A fitted model's guesses for materials that may not exist (not first-principles results):

ML-r2SCAN meta-GGA gives the (0001) surface plane of rhombohedral Ba₃P₂Pd₇ (R3̄m) a work function of 1.92 eV.

ML-r2SCAN meta-GGA gives tetragonal N₃Y₂Zr (I4/mmm) a compression modulus of 199 GPa.

ML-HSE06 hybrid DFT gives rhombohedral diboron trioxide (R3̄c) an estimated VBM–CBM gap of 7.73 eV.

ML-r2SCAN meta-GGA gives orthorhombic Cu₃In₄Sn (Imma) a compression modulus of 74 GPa.

ML-r2SCAN with HSE06 band edges predicts that Ba on the Cs site in trigonal CsO₁₂Se₂Ta₃ (P3̄m1) (remark: further charges may be stable) has a (0/+) CTL above the VBM of 4.13 eV.

ML-r2SCAN meta-GGA gives the (011̄2) surface plane of rhombohedral C₃Ti₅Zn₂ (R3̄m) an E_surf of 1.88 J/m2.

ML-r2SCAN+rVV10 with HSE06 band edges predicts that tetragonal ZrO₂ (100) covered by orthorhombic LaGaO₃ (001) has a ΔEv (LaGaO₃ relative to ZrO₂) of -0.09 eV.

ML-r2SCAN with HSE06 band edges predicts that the NiSi/diamond (110) interface (remark: this method failed a lab check) has a barrier height ΦBn of 4.44 eV.